Values estimated by a neural network for materials that may not exist.

formula	symmetry	system	functional	remark	result
Zr3Rh2Cu4	P-62m	-	ML-DFT-r2SCAN	-	K_0 156 GPa
CsRu2P2	I4/mmm	-	ML-DFT-PBEsol	-	bulk resistivity at room temperature 23.5 μΩ-cm
Br5 I1 K2 Tc1	I4mm	-	ML-r²SCAN+rVV10	-	effective mass of electrons 1.79 m_0
XeIF7(001)/HfPdSn(110) stack	-	-	ML-r²SCAN+rVV10	this method failed a lab check	work of separation 3.89 J m⁻²
Ca3Hf2O7	Cmcm	-	ML-DFT-r2SCAN	-	rigidity modulus 82 GPa
Nb2 O8 Zn1 Zr1	P2	substitutional vanadium on the Zr site	ML-r²SCAN with HSE06 band edges	further charges may be stable	(0/+) defect level above the top of the valence band 2.31 eV
Mo1 N2 Ti1	Pc	-	ML-DFT-r2SCAN	-	K_0 334 GPa
O4 Pd1 Si1	I4_1/a	-	ML-DFT-HSE06	-	electronic dielectric constant 6.15
dititanium nitride (210)/cubic zirconia(111) Schottky contact, fit 2	-	-	ML-r²SCAN+rVV10 with HSE06 band edges	this method failed a lab check	E_c − E_F at the interface 0.83 eV
molybdenum in titanium at 750 K	-	-	ML-DFT-r2SCAN	-	GB segregation free energy -0.41 eV
N2 Th2 Zr1	Amm2	-	ML-DFT-r2SCAN	without LO-TO splitting	highest-frequency Γ mode without LO–TO splitting 453 cm-1
SrY3Al8	P3m1	-	ML-DFT-r2SCAN	-	estimated E_gap 0.00 eV